Neither calculated nor measured, every value below is a machine-learned model's estimate of what the named method would find. Some random noise has been added.

Using ML-predicted r2SCAN, we find that the segregation energy per dopant atom for interstitial Cu at the Hf2Ni (relaxed from COD 1524523)/Si(001) interface (remark: an idealized interface) is about -1.2 eV.
For Bi(0001) on baddeleyite-type ZrO2(001) with F at 2.17 monolayer coverage where the two meet (remark: this method failed a lab check: a work of adhesion's change between two substrates), ML-predicted r2SCAN+rVV10 gives the relaxed separation work as 1.0 J/m².
ML-predicted HSE06 | the complex formed when the W interstitial joins a vacancy with three As on neighbouring lattice sites in Si | neutral-interstitial binding energy | about 1.98 eV
For a single Ge vacancy paired with substitutional F on the Ge site at nearest-neighbour distance in SiGe, ordered as zinc blende (the real alloy is random), the pair stabilization energy (energy saved by combining two neutral defects into a neutral complex) at the ML-predicted HSE06 level of theory is about 2.0 eV.
When the Pd(111)/Ti-ended aluminium diboride-type TiB2(0001) junction incorporating an amount of C equivalent to 3/4 ML (remark: this method has passed no lab check, and failed one on pairs that react) is treated with ML-predicted r2SCAN+rVV10, the relaxed separation work is 2.86 J/m2.
Within the ML-predicted HSE06 approximation, the neutral binding energy (referenced to the two isolated neutral defects, positive if pairing is favoured) for interstitial W directly beside Nb at a site normally held by Ge in SiGe takes the value 1.32 eV.
Question: For the Tl/Ge(111) heterointerface hosting Se occupying one Ge site (remark: an idealized interface), what is the bulk-to-interface transfer energy (dopant energy at the best interface site minus that in the semiconductor) in ML-predicted r2SCAN? Answer: -2.17 eV.
Here the interfacial work of separation for the interface between Sn(100) and GaN(10-10) (wurtzite structure) containing 7.0 atoms of B per square nanometre (remark: this method failed its lab check) is given by ML-predicted r2SCAN+rVV10 as 1.2 J/m2.
[ML-predicted r2SCAN+rVV10] The relaxed interfacial work of separation for an interface holding 5.2e14 atoms/cm² of N between RuAl(110) and α-MoB-type WB(112) (remark: this method has passed no lab check, and failed one on pairs that react) is 3.5 J/m2.
What does ML-predicted r2SCAN give for the interfacial segregation energy (energy at the preferred interface site, taking the semiconductor interior as zero) of Se occupying one Si site sitting between the K film and the Si(111) surface (remark: an idealized interface)? about -2.9 eV.
The ML-predicted r2SCAN segregation energy (minimum dopant energy over interface sites minus its energy within the semiconductor) for an interface between Cr and SiGe(001) containing an extra Na atom between lattice sites (remark: an idealized interface) is -1.78 eV.
